SrMgGe2O6 in C2/c, (100) surface / ML-r²SCAN / tensile surface stress averaged over directions -0.81 N/m
cubic zirconium trialuminide in Pm-3m, (111) surface plane / ML-r²SCAN / tensile surface stress averaged over directions 2.50 N/m
HgPd(SO4)2 in C2/m, (100) surface / ML-r²SCAN / tensile surface stress averaged over directions 0.28 N/m
tetragonal TiIn2Te5S10 in P42/nnm, (001) surface plane / ML-r2SCAN+rVV10 / tensile surface stress averaged over directions 0.18 N/m
monoclinic ZnFe5 in C2/m, (001) surface plane / ML-r²SCAN / tensile surface stress averaged over directions 1.86 N/m
ThTiO4 in P2/c, (121) surface / ML-r²SCAN / tensile surface stress averaged over directions 2.25 N/m
monoclinic Sr5MgO6 in C2/m, (111) surface plane / ML-r²SCAN / tensile surface stress averaged over directions 0.80 N/m
Na3Zn2As4 in C2/m, (31-1) surface / ML-r2SCAN+rVV10 / tensile surface stress averaged over directions 0.32 N/m
tetragonal CaMgSbF in P4/nmm, (101) surface plane / ML-r²SCAN / tensile surface stress averaged over directions 0.22 N/m
BaCa2Ga4 in Immm, (001) surface / ML-r²SCAN / tensile surface stress averaged over directions 0.43 N/m
NdRhSi2 in Cmcm, (001) surface / ML-r²SCAN / tensile surface stress averaged over directions 1.93 N/m
hexagonal V2Fe3Ca in P63/mmc, (10-11) surface plane / ML-r²SCAN / tensile surface stress averaged over directions 0.99 N/m
cubic Sr3PI3 in I4132, (310) surface plane / ML-r2SCAN+rVV10 / tensile surface stress averaged over directions 0.15 N/m
orthorhombic PoTe in Pnma, (401) surface plane / ML-r²SCAN / tensile surface stress averaged over directions 0.19 N/m
tetragonal SrV4S8 in I4/m, (100) surface plane / ML-r²SCAN / tensile surface stress averaged over directions 0.54 N/m
Co7Ag in Cmmm, (221) surface / ML-r²SCAN / tensile surface stress averaged over directions 2.12 N/m